Estimates, from a fitted model

For each compound: ML-estimated bandgap [eV]; ML-estimated Debye temperature [K]; ML-estimated linear thermal expansion coefficient [×10⁻⁶ K⁻¹]
As2W2O9 = 3.11 300 14.1
Ni0.03K0.97Si2P3 (C2/c) = 1.48 350 14.1
InAl(CuTe2)2 = 1.45 210 9.0
Ni0.2Cd0.8H2O2 = 3.76 340 16.8
Hg0.96Zn0.04Te = 0.13 140 5.2
B6PbS = 1.91 530 7.1
NaYS2O6 = 5.84 360 19.4
Yb0.8In0.2RuO3 = 0.69 420 7.7
CuBi2I2O11 = 2.15 280 13.7
CsHoHgSe3 = 2.47 150 18.2
S13Sn5 = 2.05 230 12.3
Hf0.2O3SrTi0.8 = 3.28 500 9.8
La2Lu2Cr2CoSe10 = 0.54 240 12.7
Mn3Sb4TeS8 = 1.20 210 14.0
K0.99Na0.01Ag2SbSe3 = 1.71 140 23.1
In3Ag3SiSe8 = 1.63 170 9.5